Machine-learning estimates for possibly hypothetical materials

When monoclinic CdInVBr₆ [C2] is calculated with ML-r2SCAN+U+rVV10, the estimated min. direct gap is 0.6 eV.